Surrogate-model predictions

Compound & System & Theory & Migration barrier [eV] \\
\hline
monoclinic zirconium dioxide & diffusion of interstitial molybdenum, q=+3 & ML-DFT-HSE06 & 2.46 \\
monoclinic hafnia & vacancy-assisted diffusion of substitutional iron on hafnium sites, q=0 & ML-predicted DFT-r2SCAN & 3.3 \\